* As4CdGe2Mg [I-4], Li_Cd, under the most favorable growth conditions for the defect: ML-r²SCAN+rVV10 with HSE06 band edges (remark: further charges may be stable) formation energy with Fermi level in mid gap 0.4 eV